crystal	symmetry	system	theory	remark	result
Be2In17HgSb3Te2Se14	#12	-	ML-r2SCAN meta-GGA	-	electronic part of the relative permittivity at the r²SCAN level 10
Al2In4Cu5Pt	#47	-	ML-r2SCAN meta-GGA	-	shear modulus G 47 GPa
RbNiCoF6	#74	-	ML-r²SCAN+U	-	compression modulus 61 GPa
AgBr	#216	-	ML-HSE06 hybrid DFT	-	high-frequency dielectric constant ε_∞ 3.7
Pm-3m PrMg(110) on top of I4_1/amd TiO2(112)	-	-	ML-r²SCAN+rVV10	this method failed a lab check	work of separation 2.1 J m⁻²
film of P4/nmm SrHBr(001) on Pa-3 MgSe2(100)	-	-	ML-r²SCAN+rVV10 with HSE06 band edges	-	band offset VBM(SrHBr) − VBM(MgSe2) -1.3 eV
Ru3Al2Si3	#2	Nb dopant on a Ru site (Nb_Ru), under the most favorable growth conditions for the defect	ML-r²SCAN with HSE06 band edges	further charges may be stable	midgap formation energy 2.0 eV
Y0.5La0.5InO3/Ag0.5Na0.5SbO3 interface (substrate: LSAT(001))	-	-	an ML model of a dielectric-dependent hybrid+SOC	this method failed a lab check	band offset VBM(La0.5Y0.5InO3) − VBM(Na0.5Ag0.5SbO3) -0.4 eV